Estimated by a model fitted to DFT

Task: estimate the ML-estimated HSE06 result for an extra, interstitial Li atom beside a F interstitial in monoclinic HfO2.
Answer: binding energy (positive if they attract) (F_i(-1) + Li_i(+1) → F_i–Li_i(0)) 0.67 eV

Task: estimate the ML-predicted r2SCAN result for interstitially diffusing O in charge state +2 in SiC (4H).
Answer: rate-limiting migration barrier 2.65 eV